Neither calculated nor measured, every value below is a machine-learned model's estimate of what the named method would find. Some random noise has been added.

The binding energy (energy released when two neutral defects form a neutral pair) for the N adatom trapped at the W monovacancy in monolayer WS2, according to ML-estimated HSE06, is 1.84 eV.
If ML-estimated HSE06 is used for a defect pair in rutile GeO2 with one Fe atom in an interstitial position next to the Al_Ge substitutional defect, the resulting pair binding strength (energy by which the neutral pair lies below its separate neutral constituents) is 4.0 eV.
According to ML-estimated HSE06, the pair binding energy for the Co_Sn substitutional defect and the Sb_O substitutional defect on neighbouring sites in SnO (P4/nmm) (remark: all defects neutral) equals about 1.1 eV.
Based on ML-estimated HSE06, the pair binding energy for Sc2O3 with the Mn interstitial sitting right next to Co on the Sc sublattice (remark: all defects neutral) is estimated at 1.85 eV.
We report the ML-estimated HSE06 complex binding energy (sum of the two neutral formation energies minus that of the neutral pair) for a vacancy left by a missing O atom next to Fe substituting for Ga in crystalline InGaZnO4, with Ga and Zn ordered in rows as 0.59 eV.
Result for the Se_C substitutional defect and the C vacancy in adjacent positions in the SiC (F-43m) lattice, ML-estimated HSE06 level, binding energy (separated minus paired, all defects neutral): 2.72 eV.
With exchange and correlation described by ML-estimated HSE06, the pairwise binding energy for a single Se atom replacing Te adjacent to substitutional Sb on the Zn site in ZnTe (F-43m) (remark: all defects neutral) is about 0.6 eV.
In ML-estimated HSE06, the pair binding energy (neutral charge states, negative if unbound) associated with the first-neighbour pair formed by Mn at an interstitial site and Cl at a site normally held by O in litharge-type SnO is -0.3 eV.
The table lists the ML-estimated HSE06 binding energy (cost of moving the two defects far apart, all species neutral) for the W interstitial adjacent to substitutional Cl on the Se site in ZnSe as about 0.6 eV.
